1. ordered Sr0.5Ca0.5NiAl2 (space group Amm2, no. 38): ML-r2SCAN formation energy -0.45 eV/atom
2. Ag18Fr5NiSe18 (space group P1, no. 1): ML-r²SCAN+rVV10 estimated band gap 0.00 eV
3. CaNiRh4 (space group F-43m, no. 216): ML-r2SCAN plasma frequency 4.62 eV
4. Al2V3Sb2 (space group Cmmm): ML-r2SCAN bulk modulus 75 GPa
5. Zn2MnTeO6 (space group C2/c, no. 15): ML-r²SCAN+U shear modulus 51 GPa
6. junction between GaAsP (12.5% P) and AlPSb (18.75% Sb), (110) orientation, at the in-plane lattice constant of GaP0.875Sb0.125: ML-HSE06 with spin–orbit coupling (remark: this method failed a lab check) hole barrier from the first layer into the second 0.49 eV
7. NiAu4Ir4 (space group I4/mmm, no. 139): ML-r2SCAN formation energy 0.17 eV/atom
8. Sr2Ge3O8 (space group P4332): ML-r2SCAN mean lattice thermal conductivity with one isotope of each element at 300 K by the Boltzmann equation in r2SCAN 3.2 W/(m K)
9. In0.6Zn0.19Al0.11Hf0.1O1.46 glass: ML-r2SCAN (remark: a learned potential made the glass) static dielectric constant 15.5
10. PtAl on amorphous Al2O3: ML-r2SCAN (remark: a learned potential made the glass; this method failed a lab check) effective work function 4.29 eV
11. ordered Al0.875Ga0.125SbO4 (space group C2, no. 5): ML-r2SCAN estimated band gap 2.54 eV
12. AuAlSe2 (space group P42/m, no. 84): ML-HSE06 estimated band gap 3.16 eV
13. TaFeTe4 homobilayer: ML-r²SCAN+rVV10 (remark: this method failed a lab check) work of separation 0.360 J/m²
14. Hf0.83Te0.1Zr0.07Ox glass: ML-r2SCAN (remark: a learned potential made the glass) static dielectric constant 19.2
15. HfGa3 on CdSe(0001): ML-r2SCAN interface energy 0.43 J/m²
16. Rb2KInBr4 (space group P2/m), (001) surface: ML-r²SCAN+rVV10 ionization potential 4.93 eV